# Surrogate-model predictions for possibly hypothetical materials (not calculations)

Tl2Sr2Pb2Mg3Ge4Se16 in I-42d, temperature: 300 by ML-r2SCAN meta-GGA => isotopically pure average lattice thermal conductivity at room temperature (r2SCAN, BTE) 0.31 W/m-K
Sr in the Rh matrix (T = 750 K) by ML-r2SCAN meta-GGA => GB segregation free energy -1.8 eV
amorphous Si₂₇.₃Al₁₃.₄O₂₈.₅N₃₀.₈ by ML-r2SCAN+rVV10 (remark: a learned potential made the glass) => gravimetric density 2.9 g/cm^3
monoclinic AgZnAlS₃ in Cm, monoclinic by ML-HSE06 hybrid DFT => estimated E_gap 2.5 eV